Machine-learning estimates, not calculations

## monoclinic HfO2, nearest-neighbour pair of a single W atom replacing Hf and Be occupying one Hf site
ML-HSE06 results
remark: shallow levels aren't counted
transition level above valence band (+2/0): 0.95 eV

## monoclinic Ga2O3, nearest-neighbour pair of N substituting for O and Sc occupying one Ga site
ML-HSE06 results
remark: shallow levels aren't counted
+2/+1 level relative to the VBM: 1 eV

## β-Si3N4, single Zr atom replacing Si and the O_i defect side by side
ML-estimated HSE06 results
remark: shallow levels aren't counted
energy of the 0/-2 transition above the valence band top: 2.33 eV

## α-Al2O3, Li-on-Al substitution and one Sr atom in place of a host Al atom on neighbouring sites
estimated HSE06 results
remark: shallow levels aren't counted
transition level above valence band (0/-1): 1.55 eV